Estimated by a model fitted to DFT

estimated DFT-HSE06 gives the (Lu(Hf) + O(i)) complex in m-HfO2 (remark: shallow levels aren't counted) a transition level above valence band (0/-1) of 1.22 eV.